Crystal & Space group & Case & Method & Ionization energy [eV] \\
\hline
RuSeS(100) & P2$_{1}$3 & from the bulk band edges & ML-DFT (r2SCAN) & 5.38 \\
NiGeF$_{6}$(10$\bar{1}$) & P$\bar{1}$ & from the bulk band edges & ML-hybrid DFT (HSE06) & 10.74 \\
NaBeP (sodium beryllium phosphide) & P4/nmm & (100) facet, from the bulk band edges & ML-hybrid DFT (HSE06) & 4.33 \\
Fe$_{5}$O$_{7}$ (iron oxide) & Cm & (010) facet, from the bulk band edges & ML-r2SCAN+U & 5.17 \\
MgZn$_{7}$Se$_{8}$ (magnesium zinc selenide) & F$\bar{4}$3m & (110) facet, from the bulk band edges & ML-hybrid DFT (HSE06) & 6.36 \\
BaOs(PO4)2 & C2/m & (100) surface, from the bulk band edges & ML-DFT (r2SCAN) & 6.93 \\
Ba$_{3}$SnO$_{5}$ (barium tin oxide) & I4/mcm & (112) facet, from the bulk band edges & ML-hybrid DFT (HSE06) & 3.03 \\
PbBi2Nb2O9 & Cmc21 & (100) surface, from the bulk band edges & ML-r2SCAN+U & 7.18 \\
Sb2SeS2 & Pnma & (201) surface, from the bulk band edges & ML-r2SCAN+rVV10 & 5.43 \\
CdZn$_{3}$Te$_{4}$ (cadmium zinc telluride) & P$\bar{4}$3m & (100) facet, from the bulk band edges & ML-hybrid DFT (HSE06) & 5.45 \\
TiAlZn3HO6 & Pmm2 & (010) surface, from the bulk band edges & ML-DFT (r2SCAN) & 6.39 \\
BVNbO$_{6}$(110) & P4$_{2}$nm & from the bulk band edges & ML-hybrid DFT (HSE06) & 7.81 \\
Mg$_{3}$MoO$_{6}$ (magnesium molybdenum oxide) & R$\bar{3}$ & (10$\bar{1}$0) facet, from the bulk band edges & ML-DFT (r2SCAN) & 6.62 \\
BaAgScSe$_{3}$ (barium silver scandium selenide) & Pnma & (101) facet, from the bulk band edges & ML-hybrid DFT (HSE06) & 5.55 \\
K$_{3}$MoO$_{3}$(PO$_{4}$) & C2/m & (001) facet, from the bulk band edges & ML-DFT (r2SCAN) & 6.23 \\
CeHfGe$_{2}$O$_{8}$(112) & I$\bar{4}$m2 & from the bulk band edges & ML-hybrid DFT (HSE06) & 8.49 \\
RbAgO (rubidium silver oxide) & P4/nmm & (100) facet, from the bulk band edges & ML-DFT (r2SCAN) & 3.25 \\
ZnIn$_{2}$SnO$_{6}$ (zinc indium tin oxide) & Ibca & (001) facet, from the bulk band edges & ML-DFT (r2SCAN) & 6.63 \\
rhombohedral double perovskite Ba$_{2}$BiSbO$_{6}$(21$\bar{3}$1) & - & from the bulk band edges & ML-hybrid DFT (HSE06) & 4.00 \\
Cu$_{2}$HfF$_{8}$ (copper hafnium fluoride) & I222 & (001) facet, from the bulk band edges & ML-DFT (r2SCAN) & 8.68 \\
Ca2Mg(BO3)2 & R-3m & (01-15) surface, from the bulk band edges & ML-DFT (r2SCAN) & 5.53 \\
BaP$_{2}$O$_{4}$(100) & C2/m & from the bulk band edges & ML-r2SCAN+rVV10 & 5.72 \\
YLa(BO$_{3}$)$_{2}$(10$\bar{1}$4) & R$\bar{3}$ & from the bulk band edges & ML-hybrid DFT (HSE06) & 7.31 \\
Mn$_{2}$VS$_{3}$ (manganese vanadium sulfide) & R$\bar{3}$m & (01$\bar{1}$5) facet, from the bulk band edges & ML-r2SCAN+rVV10 & 4.78 \\